Estimated by a model fitted to DFT

| Formula | Symmetry | Case | Functional | Remark | Result |
|---|---|---|---|---|---|
| monoclinic hafnium oxide | P2<sub>1</sub>/c, No. 14 | pair made of hafnium-site cadmium and a copper interstitial | ML-HSE06 | shallow levels aren't counted | trap level E<sub>t</sub> − E<sub>v</sub> (+/0) 1.12 eV |
| wurtzite aluminum nitride | P6<sub>3</sub>mc, No. 186 | pair made of aluminum-site zirconium and a cobalt interstitial | surrogate HSE06 | shallow levels aren't counted | trap level E<sub>t</sub> − E<sub>v</sub> (3+/2+) 0.97 eV |